formula & space group & method & predicted band gap [eV] \\
\hline
Sc2Ru5Cu & Pbam & ML-r²SCAN & 0.00 \\